Surrogate-model predictions

According to ML-predicted HSE06, substitutional germanium on the carbon sublattice next to a nickel atom at an interstitial site in 3C-SiC (remark: shallow levels aren't counted) has a +1/0 charge-state transition energy above the VBM of 1.04 eV.

According to ML-HSE06, Sc on Hf's site next to interstitial N in monoclinic HfO2 (P21/c) (remark: shallow levels aren't counted) has a position of the +1/0 level above the VBM of 2.31 eV.